## triclinic CdHgSbAt₆Cl₄ (space group P-1)
ML-r2SCAN+rVV10 results
bulk modulus: 13.4 GPa

## NaSrMg2F7 (space group Imma)
ML-r2SCAN meta-GGA results
bulk modulus: 76 GPa